# Estimates from a network trained on simulations for known or invented materials (not first-principles results)

Calculations on Ag3La in No. 59 with ML-r2SCAN meta-GGA yield a states at the Fermi level of 0.502 per eV per atom. Calculations on Sn_Bi in Bi2Ca2Se5 in No. 164 (Δμ at the growth limit of lowest defect ΔHf) with ML-r2SCAN+rVV10 with HSE06 band edges (remark: further charges may be stable) yield a formation energy with Fermi level at valence band top (charge +1) of -0.08 eV. Calculations on Al7Ni16Zn in No. 10 with ML-r2SCAN meta-GGA yield a hydrostatic bulk modulus of 192 GPa. With ML-r2SCAN meta-GGA, we obtain for CsP in No. 19 a largest longitudinal e of 0.08 C/m². With ML-r2SCAN meta-GGA, we obtain for Au3Ba2Pd3Pt4 in No. 115 a reflectance (450 nm) of 51.5 %. Calculations on tetragonal IrO2(110)/rhombohedral Ca2AsI(0001) with ML-r2SCAN+rVV10 yield a shortest distance across of 2.31 Å. With ML-HSE06 hybrid DFT, we obtain for Ac3F21NNd3O in No. 88 (remark: 4f levels left out) a predicted least direct gap of 4.87 eV. With ML-r2SCAN+rVV10, we obtain for C6H8N2S4 in P21/c a predicted least direct gap of 2.91 eV.